Machine-learning estimates, not calculations

[ML-predicted HSE06] HfO2 (Pca21), Cd-on-Hf substitution immediately neighbouring substitutional P on the O site (remark: shallow levels aren't counted): transition level above valence band (+1/-1) = 3.02 eV
[surrogate HSE06] 4H-SiC, nearest-neighbor pair of Te substituting for C and Ag on the C site (remark: shallow levels aren't counted): E(+2/+1) − E_VBM = 0.76 eV